Surrogate-model predictions

ML-predicted r2SCAN+rVV10 gives a Fm-3m SrO(100)/P42/nmc ZrO2(001) stack a work of separation of 0.95 J/m².
ML-predicted r2SCAN+rVV10 predicts that an I4/mcm Mo5Ge3(100)/P63/mmc BaNiO3(11-20) stack (remark: this method failed a lab check: work of separation) has a work of separation of 2.03 J/m².
ML-predicted r2SCAN+rVV10 predicts that a Fm-3m Al(111)/Fd-3m Ge(110) stack (remark: this method failed a lab check: work of separation) has a work of separation of 1.6 J/m².
ML-predicted r2SCAN+rVV10 predicts that a Fddd Ag2SeO4(001)/P-3m1 BaMg2P2(0001) stack has a work of separation of 1.28 J/m².
ML-predicted r2SCAN+rVV10 predicts that Re(0001)/VSi2(0001) (remark: this method has passed no lab check, and failed one on pairs that react) has a work of separation of 4.92 J/m².
ML-predicted r2SCAN+rVV10 predicts that P63/mmc Mg(10-10) on C2/m Ni3Sn4(20-1) has a work of separation of 1.79 J/m².
ML-predicted r2SCAN+rVV10 gives Zr(0001)/Ta-ended Ta2N(10−11) (remark: this method has passed no lab check, and failed one on pairs that react) a work of separation of 4.48 J/m².
ML-predicted r2SCAN+rVV10 predicts that a Fm-3m ThGe(100)/I4/mcm Hf2Ge(101) stack has a work of separation of 2.34 J/m².
ML-predicted r2SCAN+rVV10 gives Fm-3m PtSn2(111) on Fm-3m LaTe(100) a work of separation of 1.19 J/m².
ML-predicted r2SCAN+rVV10 gives Cmcm BaPd(010) on Pnma BiCuS2(001) (remark: this method failed a lab check: work of separation) a work of separation of 1.33 J/m².
ML-predicted r2SCAN+rVV10 gives an I41/amd YSi2(001)/Fm-3m SnF3(100) stack (remark: this method failed a lab check: work of separation) a work of separation of 0.62 J/m².
ML-predicted r2SCAN+rVV10 predicts that R-3 Mo3Te4(10-11) on Pm-3m FeNi3(110) has a work of separation of 1.84 J/m².
ML-predicted r2SCAN+rVV10 gives an I-42m Cu2ZnSiTe4(001)/R-3m KSmS2(10-14) stack a work of separation of 0.56 J/m².
ML-predicted r2SCAN+rVV10 gives a Pnnm Pd2B(110)/Pm-3m NbO(100) stack a work of separation of 3.14 J/m².
ML-predicted r2SCAN+rVV10 gives C2/m NbTe2(20-1) on Pm-3m Ca3BiN(100) (remark: this method failed a lab check: work of separation) a work of separation of 0.92 J/m².
ML-predicted r2SCAN+rVV10 gives a P63/mmc AlTi4N3(0001)/Pm-3m NdCd(111) stack a work of separation of 2.83 J/m².
ML-predicted r2SCAN+rVV10 predicts that P6/mmm LaZn5(11-21) on P4/mbm Mo3B2(100) has a work of separation of 3.49 J/m².
ML-predicted r2SCAN+rVV10 gives a P63/mcm Zr5Ge3(10-10)/Fm-3m Rh(100) stack a work of separation of 5.13 J/m².
ML-predicted r2SCAN+rVV10 gives a P-3m1 Ag2F(01-11)/Fm-3m InTe(110) stack a work of separation of 1.14 J/m².
ML-predicted r2SCAN+rVV10 predicts that a Fm-3m Co2MnAl(111)/Pbam Ru5Si3(010) stack has a work of separation of 4.78 J/m².
ML-predicted r2SCAN+rVV10 gives a P4/mmm PdHg(101)/Fd-3m LiGa(111) stack a work of separation of 1.41 J/m².
ML-predicted r2SCAN+rVV10 predicts that a P-62m Pt2Ge(10-10)/I4/mcm V5Si3(110) stack has a work of separation of 4.34 J/m².
ML-predicted r2SCAN+rVV10 gives a Fm-3m Ag(111)/Pnma BaH2(100) stack (remark: this method failed a lab check: work of separation) a work of separation of 1.03 J/m².
ML-predicted r2SCAN+rVV10 predicts that RuAl(110)/Li3PO4(010) (remark: this method failed a lab check: a work of adhesion's change between two substrates) has a work of separation of 0.79 J/m².